Machine-learning estimates, not calculations

monoclinic HfO2 (space group P21/c), Al on Hf's site next to Sr on Hf's site; surrogate HSE06 hybrid DFT (remark: shallow levels aren't counted); E(0/-1) - E_VBM 0.8 eV